# Learned estimates of DFT results

Ga₃O₃(PO₄) (R3m), F substituting for O, in the growth that favours it most
functional: ML-r2SCAN with HSE06 band edges
remark: further charges may be stable
defect formation energy with E_F halfway between the VBM and CBM: -0.2 eV

Sr₂Si (001) on top of SrTiO₃ (110)
functional: ML-r2SCAN+rVV10
remark: this method failed a lab check
interfacial work of separation: 1.2 J m⁻²